Estimates, from a fitted model

Columns: ML-estimated bandgap [eV]; ML-estimated ΔH_f [eV/atom]; ML-estimated total thermal conductivity [W m⁻¹ K⁻¹]; ML-estimated T_m [K]; ML-estimated mean atomic volume [Å³]
Sr$_{0.88}$Ba$_{0.12}$Cd$_2$As$_2$ [P$\bar{3}$m1]: 0.72, -0.71, 2.25, 1400, 26
Na0.5Li0.5MoSbO6: 3.2, -1.89, 3.16, 1200, 12.1
Ce0.3Ir0.7S2: 0.9, -0.91, 8.1, 1700, 18.2
SrPd(IO$_3$)$_4$: 1.9, -0.76, 1.31, 790, 15.9
CaScCuS$_3$: 2.2, -1.82, 2.01, 1500, 19.0
Ba$_3$Fe$_2$As$_6$H$_6$O$_{18}$: 2.4, -1.71, 1.42, 920, 13.9
Si$_{0.01}$Pb$_{0.99}$Se: 0.25, -0.49, 1.64, 1300, 29
Sr$_{1.94}$Be$_{0.06}$La$_2$O$_5$: 5.1, -3.43, 1.41, 2200, 16.5